Approximate values: calculated results with some random noise added.

The predicted valence band step from BN to HfSe2 for BN on HfSe2 (remark: this method failed a lab check: barrier for holes), using approximate r2SCAN+rVV10 with HSE06 band edges, is 0.75 eV.
Approximate r2SCAN+rVV10 with HSE06 band edges predicts the valence band step from PtSeTe to MoTeS for 1L-PtSeTe/1L-MoTeS (remark: unreliable, as it has next to no gap; this method failed a lab check: barrier for holes) to be about -1.55 eV.
The approximate r2SCAN+rVV10 with HSE06 band edges prediction for the valence band step from PdSe2 to PtSe2 of 1L-PdSe2/1L-PtSe2 (remark: this method failed a lab check: barrier for holes) is 0.18 eV.
Our approximate r2SCAN+rVV10 with HSE06 band edges estimate of the valence band step from HfNI to HgI2 for 1L-HfNI/1L-HgI2 (remark: this method failed a lab check: barrier for holes) is -0.90 eV.
For a system consisting of 1L-MoTeS/1L-HfSeS (remark: this method failed a lab check: barrier for holes), the approximate r2SCAN+rVV10 with HSE06 band edges valence band step from MoTeS to HfSeS is about -0.16 eV.
Based on approximate r2SCAN+rVV10 with HSE06 band edges, the valence band step from Mo0.5W0.5Te2 to MoSeS for Mo0.5W0.5Te2 on MoSeS (remark: this method failed a lab check: barrier for holes) is estimated at -1.1 eV.
Approximate r2SCAN+rVV10 with HSE06 band edges valence band step from ZrNI to BiBrTe for 1L-ZrNI/1L-BiBrTe (remark: this method failed a lab check: barrier for holes): -1.09 eV.
The entry for 1L-MoSi2N4/1L-SnS (remark: this method failed a lab check: barrier for holes) records the approximate r2SCAN+rVV10 with HSE06 band edges valence band step from MoSi2N4 to SnS as about 0.81 eV.
The valence band step from GaGeTe to SnS that approximate r2SCAN+rVV10 with HSE06 band edges assigns to 1L-GaGeTe/1L-SnS (remark: this method failed a lab check: barrier for holes) is about 0.4 eV.
Approximate r2SCAN+rVV10 with HSE06 band edges puts the valence band step from PbO to CH for 1L-PbO/1L-CH (remark: this method failed a lab check: barrier for holes) at about -0.4 eV.
With the approximate r2SCAN+rVV10 with HSE06 band edges functional, the valence band step from WTe2 to Mo0.5W0.5Te2 for 1L-WTe2/1L-Mo0.5W0.5Te2 (remark: this method failed a lab check: barrier for holes) works out to 0.2 eV.
The approximate r2SCAN+rVV10 with HSE06 band edges prediction for the valence band step from PdS2 to HfS2 of 1L-PdS2/1L-HfS2 (remark: this method failed a lab check: barrier for holes) is -0.2 eV.
